These calculated values have been blurred a little, so none is exact

α-quartz SiO2 (P3221), Sn_Si-Zr_Si pair | approximate HSE06 (remark: the host may rearrange around Sn_Si–Zr_Si(-1)) | distance of the 0/-1 level below the conduction band: 1.84 eV
bulk 2H-MoS2, complex of O substituting for S and a Ti atom occupying a Mo site | approximate HSE06 | distance of the -1/-2 level below the conduction band: 1.05 eV
bixbyite Y2O3, single H interstitial paired with one H atom in an interstitial position at nearest-neighbour distance | approximate HSE06 | transition level below conduction band (+2/0): 2.06 eV
monoclinic HfO2, C on the O sublattice adjacent to F at a site normally held by O | approximate HSE06 (remark: at or just beyond a band edge in HSE06) | -1/-2 level below the conduction band minimum: -0.05 eV
2H-AlN, first-neighbour pair formed by a vacant Al site and S on the N sublattice | approximate HSE06 (remark: S_N–v_Al can rearrange into a lower defect) | energy of the +1/0 transition below the conduction band bottom: 4.15 eV
Hf0.5Zr0.5O2 in hafnia's polar orthorhombic form, with Hf and Zr in alternate (001) planes, La on Hf's site next to N on O's site | approximate HSE06 | distance of the 0/-2 level below the conduction band: 3.42 eV
4H-SiC (P63mc), B on C's site | approximate HSE06 | transition level below conduction band (+1/0): 3.36 eV
wurtzite BeO (P63mc), complex of the O vacancy and a vacant O site | approximate HSE06 | -1/-2 level below the conduction band minimum: 1.65 eV